crystal	theory	remark	result
glassy Al0.54Ta0.46O1.96	ML-r2SCAN+rVV10	a learned potential made the glass	modulus of elasticity 115 GPa
glassy Ge0.17Sb0.3Te0.53	ML-r2SCAN with HSE06's shift	a learned potential made the glass; this method failed a lab check	estimated Tauc bandgap E_g 0.5 eV